Task: estimate the ML-r2SCAN meta-GGA result for the (0001) surface of CaPdWO6 (P312) (from the bulk band edges).
Answer: E<sub>vac</sub> − E<sub>VBM</sub> 5.38 eV

Task: estimate the ML-HSE06 hybrid DFT result for the (100) surface plane of NiAg<sub>2</sub>Sr<sub>2</sub>O<sub>2</sub>Te<sub>2</sub> (I4/mmm, No. 139) (from the bulk band edges).
Answer: E<sub>vac</sub> − E<sub>VBM</sub> 4.65 eV

Q: What does ML-r2SCAN meta-GGA give for the (11-1) BaPtAu<sub>2</sub>O<sub>4</sub> surface (P2/m) (from the bulk band edges)?
A: The E<sub>vac</sub> − E<sub>VBM</sub> is 4.43 eV.

Task: estimate the ML-HSE06 hybrid DFT result for the (1110) surface plane of ordered Mg<sub>0.8</sub>Zn<sub>0.2</sub>Se (I-4m2, No. 119) (from the bulk band edges).
Answer: E<sub>vac</sub> − E<sub>VBM</sub> 6.68 eV

Q: What does ML-r2SCAN meta-GGA give for the (001) surface of Mn8In8Co7NiO48 (P21/m) (from the bulk band edges)?
A: The E<sub>vac</sub> − E<sub>VBM</sub> is 6.96 eV.

Q: What does ML-r2SCAN meta-GGA give for the (011) surface plane of Sc<sub>2</sub>PbO<sub>6</sub> (Fddd, No. 70) (from the bulk band edges)?
A: The E<sub>vac</sub> − E<sub>VBM</sub> is 6.85 eV.

Q: What does ML-r2SCAN+rVV10 give for the (001) surface plane of Y<sub>7</sub>BiTe<sub>12</sub> (C2/m, No. 12) (from the bulk band edges)?
A: The E<sub>vac</sub> − E<sub>VBM</sub> is 5.13 eV.

Task: estimate the ML-r2SCAN meta-GGA result for the (110) surface plane of MnHgGe<sub>2</sub>Te<sub>2</sub>O<sub>12</sub> (Ima2, No. 46) (from the bulk band edges).
Answer: E<sub>vac</sub> − E<sub>VBM</sub> 6.69 eV

Task: estimate the ML-r2SCAN meta-GGA result for the (001) surface plane of SnIn<sub>2</sub>O<sub>5</sub> (Cc, No. 9) (from the bulk band edges).
Answer: E<sub>vac</sub> − E<sub>VBM</sub> 7.17 eV

Task: estimate the ML-r2SCAN meta-GGA result for the (110) surface of CdNb2O6 (P42/mnm) (from the bulk band edges).
Answer: E<sub>vac</sub> − E<sub>VBM</sub> 7.43 eV

Q: What does ML-r2SCAN+U give for the (10-1) surface of MgP4O10 (P-1) (from the bulk band edges)?
A: The E<sub>vac</sub> − E<sub>VBM</sub> is 7.79 eV.

Task: estimate the ML-HSE06 hybrid DFT result for the (100) surface plane of Mo<sub>4</sub>La<sub>2</sub>O<sub>15</sub> (P2<sub>1</sub>/c, No. 14) (from the bulk band edges).
Answer: E<sub>vac</sub> − E<sub>VBM</sub> 9.05 eV